Surrogate-model predictions

ML-estimated r2SCAN gives B interstitial carrying total charge 0 in GaSb [F-43m] (zinc-blende) an energy barrier for diffusion (excluding formation) of 0.67 eV.
ML-predicted HSE06 predicts that tin at an indium site beside substitutional manganese on the indium sublattice in bixbyite In2O3 [Ia-3] has a reaction energy gain for Mn_In(+1) + Sn_In(+1) → Mn_In–Sn_In(+2) of -0.31 eV.
ML-predicted HSE06 predicts that a pair made of substitutional vanadium on the Si site and substitutional Ti on the Si site in 4H-SiC [P6<sub>3</sub>mc] has a binding energy (positive if they attract) (Ti_Si(0) + vanadium_Si(-1) → Ti_Si–vanadium_Si(-1)) of 0.19 eV.
ML-r2SCAN predicts that the interstitial F atom carrying total charge +1 in bixbyite Y2O3 has a migration enthalpy of 1.92 eV.
ML-predicted HSE06 gives the K_Al-Sc_Al complex in θ-Al2O3 (remark: shallow levels aren't counted) a transition level above valence band (+2/+1) of 0.29 eV.
ML-estimated HSE06 predicts that a nearest-neighbor pair of K at a Zn site and Ca on the Zn site in wurtzite ZnO has a binding energy (positive if they attract) (Fermi level at the conduction band's bottom) of -0.06 eV.
ML-predicted HSE06 gives the Al_Si-Ba_Si complex in quartz (SiO2) [P3221] a binding energy (positive if they attract) (Al_Si(-1) + Ba_Si(0) → Al_Si–Ba_Si(-1)) of 1.11 eV.
surrogate r2SCAN predicts that Fe on Sc moving with a neighbouring V_Sc [-3] in Sc2O3 [Ia-3] (bixbyite) has a migration barrier of 2.27 eV.
ML-estimated HSE06 predicts that an extra Na atom between lattice sites in the first coordination shell of substitutional W on the La site in hexagonal La2O3 has a pair binding energy (W_La(+1) + Na_i(+1) → W_La–Na_i(+2)) of 0.19 eV.
surrogate HSE06 gives the nearest-neighbour pair of an extra Na atom between lattice sites and an interstitial Cl atom in molybdenite (MoS2) [P63/mmc] (remark: shallow levels aren't counted) a ε(+2/+1) referenced to the valence band edge of 0.49 eV.
surrogate HSE06 predicts that Hf hopping via vacancies in ZnS [F-43m] (zinc-blende, on Zn's site, paired with a vacancy of Zn, charge -2) has a diffusion barrier of 1.66 eV.
ML-estimated HSE06 predicts that Ge on interstitial sites in charge state +4 in BeO [P63mc] (wurtzite) has a rate-limiting migration barrier of 2.65 eV.
ML-estimated HSE06 gives substitutional calcium on the gallium sublattice paired with molybdenum at a gallium site in monoclinic Ga2O3 a defect-pair binding energy for Ca_Ga(-1) + Mo_Ga(+1) → Ca_Ga–Mo_Ga(0) of 0.53 eV.
ML-HSE06 gives F on N's site next to In on Si's site in Si2N2O [Cmc21] a complex binding energy with E_F at the valence band's top of 1.56 eV.
estimated HSE06 predicts that a single Li interstitial directly beside substitutional Hf on the O site in HfO2 [Pca21] has an energy gain upon Hf_O(+2) + Li_i(+1) → Hf_O–Li_i(+3) of 0.12 eV.
surrogate r2SCAN predicts that the -2 state of O_F–V_F pair in orthorhombic YF3 has a migration enthalpy of 1.46 eV.
ML-estimated r2SCAN predicts that Ge-site Sb with an adjacent Ge vacancy carrying total charge +2 in Ge [Fd-3m] (diamond-cubic) has a migration barrier of 1.22 eV.
ML-HSE06 predicts that strontium at an indium site paired with zirconium in place of one indium atom in zinc-blende InP has a binding energy at E_F = the conduction band's bottom of 0.34 eV.
ML-HSE06 predicts that the Cu_i defect as a nearest neighbour of Si on the Ga sublattice in wurtzite GaN [P63mc] has a stabilization energy of the pair in Si_Ga(+1) + Cu_i(+2) → Si_Ga–Cu_i(+3) of -1.01 eV.
estimated HSE06 predicts that a B_Zn substitution paired with tin in place of one zinc atom in ZnTe [F-43m] has a defect-pair binding energy for B_Zn(+1) + Sn_Zn(+2) → B_Zn–Sn_Zn(+3) of -0.37 eV.
ML-predicted HSE06 predicts that the C monovacancy with an interstitial Ni atom as its nearest neighbour in C [Fd-3m] has a neutral-state association energy of 6.53 eV.
ML-HSE06 predicts that an interstitial Fe atom immediately neighbouring the N-on-O substitution in monoclinic ZrO2 (remark: shallow levels aren't counted) has a ε(+5/+2) referenced to the valence band edge of 1.14 eV.
surrogate HSE06 predicts that the Li_Sn-Sr_Sn pair in rutile SnO2 has a charge-neutral pair binding energy of 2.58 eV.
ML-estimated HSE06 gives Fe on Al's site next to Li on Al's site in wurtzite AlN (remark: shallow levels aren't counted) a position of the -2/-3 level above the VBM of 4.64 eV.